Within ML-r2SCAN+rVV10, TlSnGeH16C15Cl4 (C2/c) is found to have an atomization energy per atom with SOC of 4.64 eV/atom. Rb2CaPbSb2 (Ibam) was studied in ML-r2SCAN+rVV10, where its crystal binding energy relative to isolated atoms equals 2.70 eV/atom. CaBeSi2C3 (P63/mmc) was studied in ML-r2SCAN, where its predicted minimum direct band gap equals 1.95 eV. Within ML-r2SCAN+rVV10, Cs2NaAlSb2 (Cmce) is found to have an atomization energy per atom with SOC of 2.60 eV/atom. Within ML-r2SCAN, HfZr2Sc2Cu4Au8 (P3m1) is found to have a R at λ = 633 nm of 50.0 %. Within ML-r2SCAN, Th6InN (R-3) is found to have a solar absorptance of an opaque sample of 30.5 %. Ni2Zn3Al2 (C2/m) was studied in ML-r2SCAN, where its localised surface plasmon Q factor (−ε1/ε2) for 633 nm light equals 0.09. a (10-10)-oriented Np2VFeBr8O5 surface (R-3) was studied in ML-r2SCAN+U, where its predicted surface gap equals 0.58 eV. Within ML-r2SCAN, Y2IrAgAl4 (Amm2) is found to have a DOS(EF) of 0.384 per eV per atom. MnAl5Fe2Ag3Au12 (P4/mbm) was studied in ML-r2SCAN, where its bandwidth of hyperbolic dispersion equals 0.000 eV. A nitrogen dopant on a sulfur site (N(S)) in K3VO3S (P21/m) was studied in ML-HSE06 (remark: further charges may be stable), where its (0/-1) defect level below the bottom of the conduction band equals 2.19 eV. Sc3In5O12 (Pbcm) was studied in ML-r2SCAN, where its F_vib(200 K) equals 50.7 meV atom⁻¹.